# Values estimated by a neural network for known or invented materials

ML-r2SCAN meta-GGA run on Tl3Y gate electrode on a-Al2O3, interfacial oxygen 7 nm⁻² (remark: a learned potential made the glass) finished: unrelaxed work of separation = 3.11 J/m²
ML-r2SCAN+rVV10 run on calcium(001)/Sr-terminated orthorhombic perovskite-structured strontium hafnate (101) (remark: this method failed a lab check) finished: work of separation = 0.96 J/m²
ML-r2SCAN meta-GGA run on NaTlMnF6 (P312) finished: mean electron effective mass = 0.66 m_e
ML-r2SCAN meta-GGA run on CdB2SeS3 (P1) finished: estimated band gap = 2.81 eV